Neural-network predictions for real and hypothetical materials (not first-principles results):

ML-r2SCAN with hybrid band edges run on amorphous Hf0.7N0.3O2.15 on 4H-SiC (remark: a learned potential made the glass; this method failed a lab check) finished: conduction band offset ΔEc (positive if lower in 4H-SiC) = 0.6 eV
ML-r2SCAN with hybrid band edges run on amorphous In2Ti2O7 on 4H-SiC (remark: a learned potential made the glass; this method failed a lab check) finished: conduction band offset ΔEc (positive if lower in 4H-SiC) = -0.8 eV
ML-r2SCAN with hybrid band edges run on a-Si0.7Ti0.3O2/ML molybdenum diselenide insulator-semiconductor interface (remark: a learned potential made the glass; this method failed a lab check) finished: conduction band offset ΔEc (positive if lower in MoSe2) = 1.1 eV
ML-r2SCAN with hybrid band edges run on a-Al0.5Cu0.5O1.07N0.12/gallium nitride insulator-semiconductor interface (remark: a learned potential made the glass; this method failed a lab check) finished: conduction band offset ΔEc (positive if lower in GaN) = 1.3 eV
ML-r2SCAN with hybrid band edges run on a-Zn0.8Ta0.2O1.3/4H-SiC insulator-semiconductor interface (remark: a learned potential made the glass; this method failed a lab check) finished: conduction band offset ΔEc (positive if lower in 4H-SiC) = -1.0 eV
ML-r2SCAN with hybrid band edges run on a-Sc0.8Y0.2O1.5/ML tungsten disulfide insulator-semiconductor interface (remark: a learned potential made the glass; this method failed a lab check) finished: conduction band offset ΔEc (positive if lower in WS2) = 2.7 eV
ML-r2SCAN with hybrid band edges run on a-Lu0.8Ti0.2O1.6/gallium nitride insulator-semiconductor interface (remark: a learned potential made the glass; this method failed a lab check) finished: conduction band offset ΔEc (positive if lower in GaN) = 1.4 eV
ML-r2SCAN with hybrid band edges run on a-Ho2Pt2O7/4H-SiC insulator-semiconductor interface (remark: a learned potential made the glass; this method failed a lab check; 4f levels left out) finished: conduction band offset ΔEc (positive if lower in 4H-SiC) = 0.1 eV